ML-r2SCAN+rVV10 predicts that InGa2Sb2AsCl18 (C2/c) has an electron band mass of 4.4 mₑ.